About these data: all values are estimated by a machine-learned model of the named method and are neither calculated nor measured. Some random noise has been added.

[ML-DFT (r2SCAN)] The relaxed work of separation for the copper(111)/palladium silicide (10-11) (Fe2P structure) junction incorporating 9.4 atoms of Zr per square nanometre (remark: not checked against measurements) is 3.03 J m-2.
The value we adopt for the ML-DFT (r2SCAN) relaxed separation work (lower of the values for leaving the impurity on the film or on the substrate) of bismuth(0001) on W-terminated tungsten carbide (0001) (tungsten carbide structure) with 1.1e15 atoms/cm² of H between them (remark: not checked against measurements) is 0.4 J m-2.
At the ML-r2SCAN+rVV10 level, the relaxed separation work for nickel monoaluminide (110) on rhenium diboride (11-20) (rhenium diboride structure) with 6.7e14 atoms/cm² of C trapped beneath the film (remark: this method has passed no lab check, and failed one on pairs that react) is 3.3 J m-2.
At the ML-r2SCAN+rVV10 level, the relaxed work of separation for a film of iron(110) on Zr-terminated zirconium diboride (0001) (aluminium diboride structure) with 0.22 ML of Si at the interface (remark: this method has passed no lab check, and failed one on pairs that react) is 4.29 J m-2.
The predicted separation energy per unit area (after relaxation, impurity kept on the side that minimizes the energy) for nickel monoaluminide (110) deposited over an amount of N equivalent to 1/3 ML on tantalum hemicarbide (01-12) (anti-CdI2 structure) (remark: this method has passed no lab check, and failed one on pairs that react), using ML-r2SCAN+rVV10, is 1.6 J m-2.
